Rough figures, taken from calculations and perturbed at random.

Going by approximate r2SCAN+rVV10 with HSE06 band edges, the VBO (PtSe2 relative to PbI2) for PbI2 on PtSe2 (remark: this method failed a lab check: barrier for holes) should be about 0.54 eV.
Based on approximate DFT-r2SCAN, the three-dimensional migration energy for Sn diffusing interstitially in gallium antimonide (q=+2) is estimated at about 1.39 eV.
We consider thallium occupying germanium or silicon sites at the interface of silicon grown on (001)-oriented Si0.75Ge0.25 (impurity sheet density 1.66×10¹⁴ cm⁻²) (remark: the alloy is an ordered stand-in), for which the approximate DFT-r2SCAN energy at the Ge site in bulk Si0.75Ge0.25 relative to the main interface site is about 0.1 eV.
Result for Li diffusing interstitially in calcium fluoride (Fm-3m, fluorite-type, q=+1), approximate DFT-r2SCAN level, three-dimensional migration energy: 1.20 eV.
[approximate r2SCAN+rVV10 with HSE06 band edges] The CBO (MoTeS relative to HgI2) for the MoTeS/mercuric iodide vdW heterojunction is about -0.63 eV.
If approximate r2SCAN+rVV10 with HSE06 band edges is used for a gallium selenide (0001) [P63/mmc]/antifluorite potassium sulfide (111) stack, the resulting CBO (GaSe relative to K2S) is -2.4 eV.
For the three-dimensional migration energy for V_{B}-mediated Ge_{B} diffusion in boron arsenide (F-43m, zinc-blende, q=-2), the approximate DFT-r2SCAN value is 3.59 eV.
According to approximate DFT-r2SCAN, the barrier to migration along the (0 0 1) plane for V_{La}-mediated Be_{La} diffusion in lanthana (P-3m1, hexagonal, q=-4) (remark: The guest and the vacancy have formal charges of one sign, so they may repel, and be kept together only by the definition) equals about 0.69 eV.
In this work, the relative solute energy in bulk Si0.5Ge0.5 (solute in bulk Si taken as zero) for the Si0.5Ge0.5/Si(111) heterostructure with an interfacial Ge or Si atom replaced by Zn (impurity sheet density 1.95×10¹⁴ cm⁻²) (remark: the alloy is an ordered stand-in) at the approximate DFT-HSE06 level is -0.58 eV.
The approximate DFT-HSE06 number for the metastable (1+/2+) thermodynamic transition level below the conduction band edge of a Sn-on-Zn substitution paired with a Ga-on-Zn substitution in zinc(II) oxide is 0.42 eV.
